{"compound": "In(101) on Ca-ended CaSnO3(010) (orthorhombic perovskite structure)", "method": "ML-r²SCAN+rVV10", "remark": "this method failed a lab check", "reversible work per unit area to separate the interface into two free surfaces [J/m^2]": 0.71}
{"compound": "Sr-terminated SrVO3(001)–V(110) interface", "method": "ML-r²SCAN+rVV10", "remark": "this method failed a lab check", "reversible work per unit area to separate the interface into two free surfaces [J/m^2]": 1.88}
{"compound": "Sr-terminated SrVO3(001)–Cu(001) interface", "method": "ML-r²SCAN+rVV10", "remark": "this method failed a lab check", "reversible work per unit area to separate the interface into two free surfaces [J/m^2]": 1.00}
{"compound": "Rh(001) on ZrO2(100) (polar orthorhombic hafnia structure)", "method": "ML-r²SCAN+rVV10", "remark": "this method failed a lab check", "reversible work per unit area to separate the interface into two free surfaces [J/m^2]": 1.85}
{"compound": "CaO(110)–CuAu(101) interface", "method": "ML-r²SCAN+rVV10", "remark": "this method failed a lab check", "reversible work per unit area to separate the interface into two free surfaces [J/m^2]": 1.38}
{"compound": "Au(001) on Ca-ended CaZrO3(010) (orthorhombic perovskite structure)", "method": "ML-r²SCAN+rVV10", "remark": "this method failed a lab check", "reversible work per unit area to separate the interface into two free surfaces [J/m^2]": 0.93}
{"compound": "Ni(111) on Pd2Si(11−21) (Fe2P structure)", "method": "ML-r²SCAN+rVV10", "remark": "this method failed a lab check", "reversible work per unit area to separate the interface into two free surfaces [J/m^2]": 3.62}
{"compound": "MgB2(10−11)–K(110) interface", "method": "ML-r²SCAN+rVV10", "remark": "this method failed a lab check", "reversible work per unit area to separate the interface into two free surfaces [J/m^2]": 0.83}